Approximate values: calculated results with some random noise added.

For reference, the approximate HSE06 solute energy difference (germanium interior minus silicon interior) for Cu in an interfacial interstitial site of the Ge-on-Si(110) heterostructure (1.59 × 10¹⁴ atoms per square centimeter) (remark: another sort of site lies lower) is about 0.27 eV.
What does approximate r2SCAN give for the site-energy difference ΔE (In0.25Ga0.75N interior − GaN interior) of the In0.25Ga0.75N/GaN(0001) heterojunction with an interfacial Sb_N defect (2.85 × 10¹⁴ atoms per square centimeter)? -0.49 eV.
The short answer is that the approximate r2SCAN site-energy difference ΔE (AlN interior − GaN interior) for P in place of N at the interface of AlN on GaN(0001) (2.85×10¹⁴ per cm²) is about 1.52 eV.
With exchange and correlation described by approximate HSE06, the partition energy ΔE_part (Si0.75Ge0.25 − Si) for substitutional Se on Ge or Si sites at the Si0.75Ge0.25/Si(110) interface (1.19 × 10¹⁴ atoms per square centimeter) (remark: the alloy is an ordered stand-in) is about -0.1 eV.
The approximate r2SCAN functional places the partition energy ΔE_part (GaAs − Ge) for an interstitial Cu atom at the GaAs-on-Ge(110) interface (1.46 × 10¹⁴ atoms per square centimeter) (remark: another sort of site lies lower) at 0.15 eV.
With the approximate r2SCAN functional, the site-energy difference ΔE (In0.25Ga0.75As interior − GaAs interior) for beryllium sitting on gallium or indium sites where the In0.25Ga0.75As layer meets the underlying GaAs(001) (1.56 × 10¹⁴ atoms per square centimeter) works out to about 0.0 eV.
For reference, the approximate r2SCAN partition energy ΔE_part (Si0.75Ge0.25 − Si) for an interstitial H atom at the Si0.75Ge0.25-on-Si(001) interface (1.69 × 10¹⁴ atoms per square centimeter) (remark: the alloy is an ordered stand-in) is 0.07 eV.
The short answer is that the approximate r2SCAN site-energy difference ΔE (AlN interior − GaN interior) for the AlN/GaN(0001) heterojunction with an interfacial O_N defect (2.85 × 10¹⁴ atoms per square centimeter) is about 0.6 eV.
For a system consisting of H as an interstitial at the interface of InAs on GaSb(001) (1.33×10¹⁴ per cm²), the approximate HSE06 site-energy difference ΔE (InAs interior − GaSb interior) is about 0.0 eV.
Applied to the In0.25Ga0.75N/GaN(0001) heterojunction with an interfacial C_N defect (2.85 × 10¹⁴ atoms per square centimeter), approximate r2SCAN gives the site-energy difference ΔE (In0.25Ga0.75N interior − GaN interior) as -0.08 eV.
In the approximate r2SCAN description of substitutional Se on Ge or Si sites at the Si0.5Ge0.5/Si(110) interface (1.19 × 10¹⁴ atoms per square centimeter) (remark: the alloy is an ordered stand-in), the partition energy ΔE_part (Si0.5Ge0.5 − Si) is -0.1 eV.
Approximate HSE06 | the In0.25Ga0.75N/GaN(0001) heterojunction with an interfacial O_N defect (2.85 × 10¹⁴ atoms per square centimeter) | site-energy difference ΔE (In0.25Ga0.75N interior − GaN interior) | -0.44 eV
For an interstitial H atom at the Si0.75Ge0.25-on-Si(001) interface (1.69 × 10¹⁴ atoms per square centimeter) (remark: the alloy is an ordered stand-in), the partition energy ΔE_part (Si0.75Ge0.25 − Si) expected from approximate HSE06 is 0.0 eV.
The site-energy difference ΔE (Al0.25Ga0.75As interior − GaAs interior) that approximate r2SCAN assigns to Te in place of As at the interface of Al0.25Ga0.75As on GaAs(001) (1.56×10¹⁴ per cm²) is 0.11 eV.
Within the approximate r2SCAN approximation, the site-energy difference ΔE (In0.5Al0.5P interior − In0.5Ga0.5P interior) for Mn substituting for Al, Ga or In at the In0.5Al0.5P/In0.5Ga0.5P(001) interface (1.55 × 10¹⁴ atoms per square centimeter) takes the value about 0.2 eV.
What does approximate r2SCAN give for the site-energy difference ΔE (Al0.5Ga0.5As interior − GaAs interior) of the Al0.5Ga0.5As/GaAs(001) heterojunction with an interfacial P_As defect (1.56 × 10¹⁴ atoms per square centimeter)? about -0.24 eV.
Question: For B in place of Al or Ga at the interface of AlAs on GaAs(001) (1.56×10¹⁴ per cm²), what is the site-energy difference ΔE (AlAs interior − GaAs interior) in approximate r2SCAN? Answer: about 0.34 eV.
